Source of all values: a machine-learned model estimating the named method's output, not calculations or measurements. Some random noise has been added.

For interstitial O at the buried interface of Ir (fcc)-covered Si (110) (remark: an idealized interface), the interface segregation energy (lowest-energy interface site minus semiconductor bulk site) at the estimated r²SCAN level of theory is about -0.50 eV.
Estimated r²SCAN+rVV10 predicts the work of separation (relaxed separated slabs minus the joined interface, per unit area, with the impurity on its preferred side) for the Rh (111)/Li<sub>2</sub>O (111) stack with N impurities at 8.6e14 cm⁻² between the layers (remark: this method failed a lab check: a work of adhesion's change between two substrates) to be 0.6 J m⁻².
For the Ag (111)/MoSi<sub>2</sub> (001) stack with O impurities at 1.2e15 cm⁻² between the layers (remark: not checked against measurements), we find the estimated r²SCAN work of separation (relaxed, with the impurity staying on whichever surface gives the lower energy) to be about 0.1 J m⁻².
With the estimated r²SCAN+rVV10 functional, the work of separation (relaxed, with the impurity staying on whichever surface gives the lower energy) for the Bi (0001)/V-terminated V<sub>2</sub>AlC (0001) interface after the addition of Mn at 2.00 monolayer coverage (remark: this method has passed no lab check, and failed one on pairs that react) works out to 2.40 J m⁻².
Within estimated r²SCAN, the relaxed work of separation (cost per unit area of detaching the film, with the impurity on the more favourable face) for ε-TaN-structured TaN (11-20) covered first with F at a dose of 5.4e14 cm^-2 and then with Al (111) (remark: not checked against measurements) comes to 1.3 J m⁻².
For the F-S pair (F(Ge)–Sᵢ) in zinc-blende Si₀.₅Ge₀.₅ (ordered mixed crystal), estimated HSE06 gives the binding energy (positive if they attract) (between neutral defects) as 3.7 eV.
Modelling the Zn2Bi2V complex in α-germanium with estimated HSE06, one finds that the cluster binding energy (isolated neutral vacancy and dopants minus the neutral cluster) is about 5.43 eV.
Based on estimated HSE06, the E_b (positive = bound) for neutral defects for the Se–Mg complex (SeSi–MgSi) in elemental silicon-I is estimated at about 2.3 eV.
For Bi on Ge's site next to Hf on Ge's site in zinc-blende SiGe (F-43m, an ordered alloy), we find the estimated HSE06 complex binding energy (neutral pair from neutral constituents, > 0 is attractive) to be about 0.5 eV.
